These calculated values have been blurred a little, so none is exact.

Entry for Mn migration by the vacancy mechanism in Al (Fm-3m, fcc, on Al's site, paired with a vacancy of Al): approximate r²SCAN Qd = 2.26 eV.
For the (-/2-) level relative to the valence band maximum for an oxygen divacancy (V_O–V_O) in wurtzite BeO, the approximate PBE0 value is about 7.38 eV.
Our approximate r²SCAN estimate of the energy of segregation from the germanium interior to the interface for phosphorus occupying Ge or Si lattice sites at the interface of germanium on (001)-oriented silicon (areal density 1.69 × 10¹⁴ cm⁻²) is -0.31 eV.
Next is W in Ir at 600 K, where approximate r²SCAN puts the grain-boundary segregation free energy ΔG_seg at about -0.36 eV.
System: migration of the As interstitial in ordered crystalline ZnGaInO4 (charge state +3); functional: approximate r²SCAN; upper limit on E_mig for (0 0 1) in-plane diffusion: 1.4 eV.
The approximate r²SCAN result for the per-defect segregation energy of the Σ = 11 (332) boundary in copper with sulfur segregated to the large-volume substitutional site is about -0.6 eV.
For a WN/Si(110) Schottky junction (remark: this method failed its lab check), the n-type SBH expected from approximate r2SCAN with HSE06 band edges is about 0.26 eV.
For a system consisting of bismuth substituted for arsenic or phosphorus at the interface between In0.5Ga0.5P and the GaAs(001) substrate (areal density 1.56 × 10¹⁴ cm⁻²), the approximate HSE06 dopant energy at the interface relative to that in bulk In0.5Ga0.5P is -0.16 eV.
Q: What is the approximate r2SCAN+rVV10 reversible work per unit area to separate the interface into two free surfaces for the TiO2-ended BaTiO3(001)/Cr(110) interface (remark: this method failed a lab check: a work of adhesion's change between two substrates)? A: 1.9 J/m^2.
The entry for InAs0.4375P0.5625/InP0.8125Sb0.1875 on GaSb(001) records the approximate HSE06 + spin-orbit coupling valence band offset (InAs0.4375P0.5625 relative to InP0.8125Sb0.1875) as about -0.06 eV.
The short answer is that the approximate PBE0 E_bind (energy released on pairing) for (N_O-Sr_La)^{•••••} formed from N_O^{••••} + Sr_La^{•} for N on O's site next to Sr on La's site in rhombohedral LaAlO3 (R-3c) (remark: N_O–Sr_La(+5) may not be converged) is about 0.9 eV.
For the n-type SBH of the tetragonal zirconia-structured HfO2(001)/Na(110) interface, approximate r2SCAN+rVV10 with HSE06 band edges yields about 1.06 eV.
Next is migration of the Ge_Zr–V_Zr pair in monoclinic ZrO2 (charge state -4), where approximate HSE06 puts the E_mig along [0 0 1] at about 2.2 eV.
Approximate HSE06 puts the (0/-) level relative to the valence band maximum for a H–Hf defect pair (H_i–Hf_Al) in AlN at 5.6 eV.
Property: work per unit area to separate the interface into two free surfaces; system: the tetragonal CuAu(101)/tetragonal GeO2(100) interface (remark: this method failed a lab check: work of separation); approximate r2SCAN+rVV10 value: 0.9 J/m^2.
